Surrogate-model predictions

estimated r²SCAN+rVV10 gives MgAs4(100) (P41212) covered by Cr3C2(001) (Pnma) (remark: this method failed a lab check: work of separation) a work of separation per unit area of 2.52 J/m².
estimated r²SCAN+rVV10 predicts that Fe4N(110) (Pm-3m) covered by Ni3Sn4(001) (C2/m) has a work of separation per unit area of 3.05 J/m².
estimated r²SCAN+rVV10 gives Y(0001) in contact with B-terminated AlB2(0001) (aluminium diboride structure) (remark: this method has passed no lab check, and failed one on pairs that react) an interface separation energy of 4.3 J/m².
estimated r²SCAN+rVV10 predicts that CsAgO(101) (I4/m) covered by Zr3Al3C5(0001) (P63/mmc) (remark: this method failed a lab check: work of separation) has a work of separation per unit area of 0.74 J/m².
estimated r²SCAN+rVV10 gives R-3m CuAlO2(01-12) on C2/m Al2O3(100) a work of separation per unit area of 1.48 J/m².
estimated r²SCAN+rVV10 gives PbSe(110) (Fm-3m) covered by Ca2Nb2O7(110) (Fd-3m) a work of separation per unit area of 0.46 J/m².
estimated r²SCAN+rVV10 predicts that Ni3Sn4(20-1) (C2/m) covered by NbAs2(20-1) (C2/m) has a work of separation per unit area of 1.98 J/m².
estimated r²SCAN+rVV10 predicts that Ti(0001) (P63/mmc) covered by IrO2(100) (P42/mnm) has a work of separation per unit area of 7.53 J/m².
estimated r²SCAN+rVV10 gives Ta(110) on HfGeO4(112) (scheelite structure) (remark: this method failed a lab check: a work of adhesion's change between two substrates) an interface separation energy of 3.09 J/m².
estimated r²SCAN+rVV10 gives Rb2PbCl6(111) (Fm-3m) covered by Pt2Ge3(100) (Pnma) (remark: this method failed a lab check: work of separation) a work of separation per unit area of 1.68 J/m².
estimated r²SCAN+rVV10 gives LaMg3(111) (Fm-3m) covered by ZrTe2(0001) (P-3m1) a work of separation per unit area of 1.37 J/m².
estimated r²SCAN+rVV10 gives P63/mcm Zr5Si3(10-10) on Pnma LaCrO3(100) (remark: this method failed a lab check: work of separation) a work of separation per unit area of 3.37 J/m².
estimated r²SCAN+rVV10 predicts that Cu3Au(111) on V-ended V3Si(111) (A15 structure) (remark: this method has passed no lab check, and failed one on pairs that react) has an interface separation energy of 3.47 J/m².
estimated r²SCAN+rVV10 predicts that PbI2(0001) (P63mc) covered by Lu(0001) (P63/mmc) (remark: this method failed a lab check: work of separation) has a work of separation per unit area of 1.22 J/m².
estimated r²SCAN+rVV10 predicts that SiC2N4(111) (Pn-3m) covered by Zr(0001) (P63/mmc) (remark: this method failed a lab check: work of separation) has a work of separation per unit area of 2.5 J/m².
estimated r²SCAN+rVV10 gives Imma BaAg2(011) on P63/mmc MoSe2(0001) (remark: this method failed a lab check: work of separation) a work of separation per unit area of 0.77 J/m².
estimated r²SCAN+rVV10 predicts that NiB(110) (Cmcm) covered by Mn5Ge3(10-10) (P63/mcm) has a work of separation per unit area of 2.89 J/m².
estimated r²SCAN+rVV10 gives InI(010) (Cmcm) covered by Zr3Si(100) (P42/n) (remark: this method failed a lab check: work of separation) a work of separation per unit area of 1.6 J/m².
estimated r²SCAN+rVV10 predicts that Fddd Ag2SeO4(001) on I41/a SrAu2O4(100) has a work of separation per unit area of 1.58 J/m².
estimated r²SCAN+rVV10 predicts that Pm-3m TbHg(110) on Pm-3m SrTl(100) has a work of separation per unit area of 1.54 J/m².
estimated r²SCAN+rVV10 gives Pd(001) in contact with Ca-terminated CaSnO3(010) (orthorhombic perovskite structure) (remark: this method failed a lab check: a work of adhesion's change between two substrates) an interface separation energy of 1.22 J/m².
estimated r²SCAN+rVV10 predicts that P6/mmm YSi2(11-20) on I4/mmm Sr4P2O(110) (remark: this method failed a lab check: work of separation) has a work of separation per unit area of 0.64 J/m².
estimated r²SCAN+rVV10 predicts that Al3Sc(111) in contact with Sr-terminated SrZrO3(010) (orthorhombic perovskite structure) (remark: this method failed a lab check: a work of adhesion's change between two substrates) has an interface separation energy of 1.07 J/m².
estimated r²SCAN+rVV10 predicts that RbHoO2(0001) (R-3m) covered by Sr3P4(100) (Fdd2) has a work of separation per unit area of 0.29 J/m².
estimated r²SCAN+rVV10 gives CuAu(101) in contact with VSi2(0001) (C40 structure) (remark: this method has passed no lab check, and failed one on pairs that react) an interface separation energy of 2.91 J/m².
estimated r²SCAN+rVV10 predicts that KI(110) (Fm-3m) covered by Sr4P2O(001) (I4/mmm) has a work of separation per unit area of 0.39 J/m².
estimated r²SCAN+rVV10 predicts that ThSe(100) (Fm-3m) covered by CoGa(110) (Pm-3m) has a work of separation per unit area of 2.51 J/m².
estimated r²SCAN+rVV10 predicts that YMg(100) (Pm-3m) covered by NbAu2(10-11) (P6/mmm) has a work of separation per unit area of 3.19 J/m².
estimated r²SCAN+rVV10 predicts that Co(0001) in contact with Nb-terminated Nb2AlC(0001) (211 MAX structure) (remark: this method has passed no lab check, and failed one on pairs that react) has an interface separation energy of 5.21 J/m².
estimated r²SCAN+rVV10 gives MnTe(0001) (P63/mmc) covered by BaZnOS(011) (Cmcm) a work of separation per unit area of 0.68 J/m².
estimated r²SCAN+rVV10 gives HgI2(001) (P42/nmc) covered by AgGaSe2(101) (I-42d) a work of separation per unit area of 0.2 J/m².
estimated r²SCAN+rVV10 predicts that Ca(001) in contact with Re-terminated ReB2(0001) (rhenium diboride structure) (remark: this method has passed no lab check, and failed one on pairs that react) has an interface separation energy of 2.31 J/m².